Neural-network predictions for materials that may not exist:

With ML-PBEsol, we obtain for a neutral palladium monovacancy (VPd) in ScPd<sub>5</sub> in P6/mmm (in the palladium-rich limit) a formation energy of 1.0 eV.
With ML-r²SCAN, we obtain for a neutral nitrogen monovacancy (VN) in AgMg<sub>19</sub>Ge<sub>20</sub>N<sub>40</sub> in P1 (in the nitrogen-rich limit) a formation energy of 0.3 eV.